Estimates for ideal, clean interfaces

compound  method  remark  work of separation [J/m²]
P4/mmm PdHg(101)/P2/c ZnWO₄(010) stack  surrogate r²SCAN+rVV10  this method failed a lab check: work of separation  0.57
Fm-3m HoTe(100)/Fm-3m ScS(100) stack  surrogate r²SCAN+rVV10  -  0.59